Surrogate-model predictions for known or invented materials (not calculations).

Task: estimate the ML-r2SCAN result for Ag9Zn2Y in P4/mmm.
Answer: λ at the reflectance dip 484 nm

Q: What does ML-r2SCAN+rVV10 give for the (101) surface of K3Sc3TiS8 in Pnnm (from the bulk band edges)?
A: The EA is 3.77 eV.

Task: estimate the ML-r2SCAN result for SnGa3Hf2Sc2 in P4/mmm.
Answer: optical dielectric constant (real part, 633 nm) 1.6

Q: What does ML-r2SCAN give for Ca2O3 in P21/c?
A: The r2SCAN gap without SOC is 3.86 eV.

Q: What does ML-r2SCAN give for LaRe4As4Os3Rh12 in P-1?
A: The interband part of Im ε(ω) at a photon energy of 1.25 eV is 47.9.

Q: What does ML-r2SCAN give for Ir2AsSi in P21/m?
A: The interband part of Im ε(ω) at a photon energy of 1.5 eV is 11.7.

Task: estimate the ML-r2SCAN result for Y5Ga7PdPt6 in P4/mbm.
Answer: interband part of Im ε(ω) at a photon energy of 3 eV 11.0

Q: What does ML-r2SCAN+rVV10 shifted to the HSE06 gap give for C18H20O8P2Pb in C2?
A: The α at 589 nm (direct transitions only) is 0.0 per μm.